Properties predicted by machine learning (not first-principles results).

Crystal  Space group  Method  Compression modulus [GPa]
Co₄Ni₁₅OsAu₂₀  I4/m, tetragonal  ML-PBEsol  195
Na3AlO3  P63/m  ML-r2SCAN  61
LiSm₂Y₂CuTe₂  C2, monoclinic  ML-r2SCAN  56
MgZn₃Ni  P2₁/m, monoclinic  ML-r2SCAN  89
Hg₃PuTe₂Cl₆  I4̄, tetragonal  ML-r2SCAN+rVV10  21.0
ScFSb  P4/nmm  ML-r2SCAN  66
NiRhIrPt  I4/mcm, tetragonal  ML-r2SCAN  279
MnZn₂O₄  Fd3̄m, cubic  ML-r2SCAN+U  183
NiSn6Pt7  Pcc2  ML-r2SCAN  147
TaVRuGe₂  Imm2, orthorhombic  ML-r2SCAN  194
K₂Li₂Pr₂Ta₄O₁₅  P4̄2₁c, tetragonal  ML-r2SCAN  106
Ru8O3N2  C2/m  ML-r2SCAN  293
SbNi₄Au₃  I4/mmm, tetragonal  ML-r2SCAN  168
Nb2BiO  P63/mmc  ML-r2SCAN+rVV10  142
C₂H₆ON₂  P2₁/c, monoclinic  ML-r2SCAN+rVV10  16.4
ordered BaAlSi₁.₅Sn₀.₅As₃  C2/c, monoclinic  ML-r2SCAN  51.5
Cs₂Tl(SO₄)₂·6H₂O  P2₁/c, monoclinic  ML-r2SCAN+U  21.4
Fe4Rh3Ir9  P-6m2  ML-r2SCAN  294
MgSnSe  P3m1, trigonal  ML-r2SCAN+rVV10  43.6
Sc₄ZrP₅  P6₃/mmc, hexagonal  ML-PBEsol  113
CuH₂SiO₃S  Cm, monoclinic  ML-r2SCAN  50.4
Ba₂AgSn₆  Amm2, orthorhombic  ML-r2SCAN  40.0
Cr₂IF·H₂O  P2₁, monoclinic  ML-r2SCAN+D4  30.3
CaZn4AgPt6  P21  ML-PBEsol  162
Sn₂SbTe₂  R3̄m, rhombohedral  ML-r2SCAN+rVV10  38.2
FeSi₂₆C₂₇  P3m1, trigonal  ML-r2SCAN  226
C₁₈H₃₂AgN₂O₈As₂  P2₁, monoclinic  ML-r2SCAN+rVV10  15.6
YSrNi₂Si₂  P6̄m2, hexagonal  ML-r2SCAN  89
BaZr₇Ti₆O₂₄  P4mm, tetragonal  ML-r2SCAN  191
TiReV  P6̄2m, hexagonal  ML-r2SCAN  231
Ca₄As₂S  I4̄2d, tetragonal  ML-r2SCAN+rVV10  49.4
GeAl4O7  P-1  ML-r2SCAN  73